Estimates from a network trained on simulations.

crystal; space group; theory; shear modulus of elasticity [GPa]
TcCoGe4; Pmmm; ML-r²SCAN; 80
YCrSe2; R-3m; ML-PBEsol; 33.3
Zr5VC3; P4/nmm; ML-r²SCAN; 100
InGaSe3; Pnma; ML-r²SCAN; 14.6
ScNi2Cu; P4/mmm; ML-r²SCAN; 69
Ta3W6Mo; P21/m; ML-r²SCAN; 120
Zn2In2As2SO; R3m; ML-r²SCAN; 27.0
Al4Fe2PdRh; P-3m1; ML-r²SCAN; 77
BaLiTlSi2O6; P-1; ML-r2SCAN+rVV10; 23.6
Bi4Sc3O; P4/nmm; ML-r²SCAN; 19.3
MnNi6In; P4/mmm; ML-r²SCAN; 83
CaRu2B6; Immm; ML-r²SCAN; 134
NbPd5Se; P4/mmm; ML-PBEsol; 44.4
Mg2Nb3Cu8Se14; F-43m; ML-r²SCAN; 14.7
SrSb2Te4; Pnma; ML-r2SCAN+rVV10; 15.7
Sc6Al2InGa6Cu3Pd6; P1; ML-r²SCAN; 49.0
Sc17Sn7Se3S8; Pmn21; ML-r2SCAN+rVV10; 49
Mg2ZrRh3; P-3m1; ML-r²SCAN; 72
V6SiGeMo7; Pnma; ML-r²SCAN; 111
GdB2N2; P4/mbm; ML-r²SCAN; 122
TiP5Fe; P4/mmm; ML-r²SCAN; 104
GeSiB5; Pm; ML-r²SCAN; 140
PbSb2O7; P-1; ML-r2SCAN+U; 68
Lu6C3Te2; C2/m; ML-r²SCAN; 59
Zn7Te6S; R3m; ML-r²SCAN; 25.7
Ba4Fe2Se4I5; I4/m; ML-r²SCAN; 13.0
TiV6Ge; Pm-3; ML-r²SCAN; 68
Mo6PdZn; Pm-3; ML-r²SCAN; 105
MnAu2Ga; P63/mmc; ML-r²SCAN; 28.6
γ-Ag5Zn8; -; ML-PBEsol; 51
Ra2HoSbO6; Fm-3m; ML-r²SCAN; 88
Bi3Se4Br4Cl3; Pmma; ML-r2SCAN+D4; 8.5